Crystal & Space group & System & Functional & Remark & Result \\
\hline
Lu₃W on an amorphous ZrO₂ substrate, with 7 O/nm² at the interface & - & - & ML-DFT-r2SCAN & a learned potential made the glass; this method failed a lab check & EWF 3.48 eV \\
LiO₁₃Sn₃TaZr₂ & P2₁ & interstitial H atom & an ML model of the study of a defect (r2SCAN, against HSE06's band edges, with one trapped carrier's self-interaction removed) & further charges may be stable & defect formation energy at mid-gap under the most favorable growth conditions -0.29 eV \\
Pd₅S₂Sr₁₉Zn₃ & Pmma & - & ML-DFT-HSE06 & - & predicted bandgap 0.00 eV \\
(0001) Al₂F₉Tl surface & P-3m1 & from the bulk band edges & ML-r2SCAN+U & - & valence band maximum below the vacuum level 11.32 eV \\
(101) HfP₄ScY₂ surface & P2/m & - & ML-r2SCAN+rVV10 & - & work function Φ 3.47 eV \\
Ca(OH)Cl (calcium hydroxide chloride) & Pnma & - & ML-r2SCAN+U+rVV10 & - & predicted bandgap 5.77 eV \\
GaGe₃Sr₃ & Imm2 & neutral Sr-site vacancy, Sr-rich growth conditions & ML-DFT-r2SCAN & - & defect formation energy 2.12 eV \\
Ni2In3Ge & Pmm2 & - & ML-DFT-r2SCAN & - & formation enthalpy -0.12 eV/atom \\
K (110) on Hf-terminated SrHfO₃ (101) (orthorhombic perovskite type) & - & - & ML-r2SCAN+rVV10 & this method failed a lab check & reversible work per unit area to separate the interface into two free surfaces 0.69 J m-2 \\
Cd (0001) on Y₂O₃ (110) (bixbyite type) & - & - & ML-r2SCAN+rVV10 & this method failed a lab check & reversible work per unit area to separate the interface into two free surfaces 0.81 J m-2 \\
hexagonal GaN (0001)A contacted by Bi₂Ir₂O₇ (111) & - & - & ML-r2SCAN+rVV10 with HSE06 band edges & this method failed a lab check & n-type Schottky barrier 1.17 eV \\
ScF₃ (scandium(III) fluoride) & P-3c1 & substitutional Ca on the Sc site & ML-DD-RSH-CAM & further charges may be stable & E(0/−) - E_VBM 3.69 eV \\
La₂Ce₂O₇ (lanthanum cerate) & P4/mmm & - & ML-DD-RSH-CAM with spin-orbit coupling & - & predicted bandgap 4.61 eV \\
SrZrO3/LaAl0.5In0.5O3 on KNbO3(001) & - & - & an ML model of a dielectric-dependent hybrid with spin–orbit coupling & this method failed a lab check & valence band discontinuity ΔE_v (positive if higher in the first layer) -0.41 eV \\
Li₂Mg₅S₆ & Pnnm & - & ML-DFT-r2SCAN & - & effective mass of a hole (m*_h) 1.55 m₀ \\
AuAl₂ (111)/1L SnO contact & - & - & ML-r2SCAN+rVV10 & - & ideal work of separation (unrelaxed) 0.81 J m-2 \\
Ag₂PRb₄Sb & Amm2 & - & ML-r2SCAN+rVV10 & - & effective mass of a hole (m*_h) 2.88 m₀ \\
Li₂O (111)/SrTiO₃ (110) stack, fit 2 & - & - & ML-r2SCAN+rVV10 with HSE06 band edges & - & valence band discontinuity ΔE_v (positive if higher in the film) 1.47 eV \\
SnZr3O8 & I-42m & - & ML-PBE0 & - & static k value 51.5 \\
monolayer PbI2 on HfN(100) & - & - & ML-r2SCAN+rVV10 with HSE06 band edges & this method failed a lab check & n-type Schottky barrier 0.51 eV \\
NaO₇P₂Rh & P2₁ & - & ML-DFT-r2SCAN & - & effective mass of a hole (m*_h) 4.7 m₀ \\
CaNp₃O₁₂Rb₄ & Im-3m & - & ML-DFT-HSE06 & - & predicted bandgap 3.57 eV \\
BaZrO₃ (100)/CdTe (100) stack & - & - & ML-r2SCAN+rVV10 with HSE06 band edges & - & valence band discontinuity ΔE_v (positive if higher in the film) -2.18 eV \\
Ru(0001) on ZnGa2O4(001) (spinel structure) & - & - & ML-r2SCAN+rVV10 with HSE06 band edges & - & n-type Schottky barrier 1.16 eV \\
Pt/diamond (110) interface & - & - & ML-r2SCAN with HSE06 band edges & this method failed a lab check & n-type Schottky barrier 4.09 eV \\
a-HfAlZrOx (Hf:Al:Zr = 75:16:9) & - & - & ML-r2SCAN+rVV10 & a learned potential made the glass & density 8.40 g/cm3 \\
MgAlAgTe2S & C2221 & Ag vacancy, in the growth that favours it most & ML-r2SCAN+rVV10 with HSE06 band edges & further charges may be stable & E_form (E_F at midgap) 0.04 eV \\
Be₂H₂PRb & Cmcm & - & ML-DFT-r2SCAN & - & effective mass of a hole (m*_h) 1.08 m₀ \\
Ir(001) on BaWO4(001) (scheelite structure) & - & - & ML-r2SCAN+rVV10 & this method failed a lab check & reversible work per unit area to separate the interface into two free surfaces 1.00 J m-2 \\
(001) Ga₈GeMg₁₇Zr₆ surface & I4/mmm & - & ML-RPBE & - & adsorption energy of atomic chlorine at the GGA-RPBE level -1.85 eV \\
R-3m RbSmO2(0001) on Fd-3m Si(100) & - & - & ML-r2SCAN+rVV10 & this method failed a lab check & work per unit area to separate the interface into two free surfaces 0.42 J m-2 \\
MgNi₄PdSb₈ & Amm2 & - & ML-DFT-r2SCAN & - & elastic shear modulus 36.1 GPa \\